Estimates, from a fitted model

For each compound: ML-estimated high-frequency dielectric constant; ML-estimated band gap [electronvolts]; ML-estimated shear modulus [GPa]; ML-estimated Debye temperature θ_D [K]; ML-estimated highest optical phonon frequency [cm^-1]
AlO = 3.9, 3.61, 66, 656, 710
Co2MgCsBr9 = 3.4, 2.85, 6.6, 129, 310
CaAs2Ge = 11, 1.12, 19.8, 238, 290
CaRb2I2Cl2 = 2.8, 5.79, 7.9, 150, 220
CoN3 = 8.0, 2.16, 69, 533, 1700
Ba3K2As3 = 7.4, 0.94, 14.2, 179, 170
W4MoFe2O14 = 7.0, 0.99, 84, 464, 830
ZnK2Ge2As4 = 8, 1.30, 16.4, 218, 300
Ga1.9Al0.1S3 = 5.4, 3.10, 25.2, 314, 450
ZnVF7 = 2.6, 3.60, 22.3, 336, 740
PF3 (P-1) = 1.9, 7.54, 4.07, 166, 900
Al0.64In0.078Lu0.052Ga0.23N = 4.5, 4.26, 102, 679, 800
IBr3 = 5.4, 1.80, 5.3, 111, 240
EuInAsS = 9, 1.00, 25.2, 213, 250
NiCs2I4 = 3.6, 1.61, 4.42, 91.6, 210
ZnKCl3 = 2.7, 6.01, 8.8, 200, 320
Ce0.93Pr0.07O1.85 = 5.5, 3.22, 79, 445, 510
KP3 = 5.8, 2.07, 9.0, 234, 600
HN3O8 = 2.6, 3.89, 6.8, 246, 2900
Gd2GeO5 = 3.7, 5.49, 49.2, 362, 820
CdZn3Ti4O12 (Im-3) = 5.4, 3.21, 81, 533, 750
YEuO3 (C2/m) = 4.1, 4.02, 69, 417, 590
CsBaPS4 = 4.0, 3.96, 10.0, 180, 570
FeSe0.93S0.07 = 10, 0.78, 20.7, 210, 310